formula  space group  functional  zero-frequency electronic birefringence Δn(0)
Ge14H16CdBr4N2  P21/c  ML-r²SCAN+rVV10 shifted to the HSE06 gap  0.141
Ag2VO2F3  Pnma  ML-r²SCAN shifted to the HSE06 gap  0.179
ZnAgBiF₆  P4₂nm  ML-r²SCAN shifted to the HSE06 gap  0.037
CeAlF₆  R3̄m  ML-r²SCAN shifted to the HSE06 gap  0.0088